Approximate values: calculated results with some random noise added.

Result for the Si(111)–TiSi interface, with Sb segregation (remark: this method failed its lab check), approximate r2SCAN with HSE06 band edges level, Schottky barrier Φ_n: about -0.1 eV.
Method: approximate HSE06 + SOC; property: change in electron Schottky barrier height; structure: Sn for Si in plane 5 (site 1, with 4 Si as neighbours) at a contact of amorphous Mo0.33Si0.67 on Si, sample 2; value: -0.04 eV.
The approximate HSE06 result for the segregation energy from bulk InP of the In₀.₅Ga₀.₅As/InP(001) heterojunction with an interfacial F interstitial (1.43 x 10^14 cm^-2) is about -0.12 eV.
With approximate r2SCAN, the change in the band offsets of Al₀.₂₅Ga₀.₇₅As relative to GaAs for In in place of Al or Ga at the interface of Al0.25Ga0.75As on GaAs(001) (1.56×10¹⁴ per cm²) is 0.01 eV.
Modelling F migration by the interstitial mechanism in ZrO2 (P21/c, monoclinic, charge -1) (remark: The lowest form's or the saddle's largest moves, in the smaller cell and then in HSE06, add up to over 0.8 Å, so HSE06's value is less sure) with approximate r2SCAN, one finds that the migration energy for two-dimensional diffusion in the (1 0 0) plane is 1.7 eV.
The approximate r2SCAN prediction for the segregation energy from bulk In₀.₂₅Ga₀.₇₅N of the In₀.₂₅Ga₀.₇₅N/GaN(0001) heterojunction with an interfacial Cu interstitial (0.95 x 10^14 cm^-2) is -0.07 eV.
Entry for the Si₀.₅Ge₀.₅/Si(111) heterostructure with an interfacial Ge or Si atom replaced by Zn (1.95 x 10^14 cm^-2) (remark: the alloy is an ordered stand-in): approximate r2SCAN relative energy ΔE (Si site, Si atomic layer 6, main interface site = 0) = 0.44 eV.
If you need the energy of segregation per defect for W Σ3(112) GB + O (interstitial, site 1), approximate HSE06 (Ansatz, on a learned potential's structure, mesh ang: 32) gives -2.00 eV.
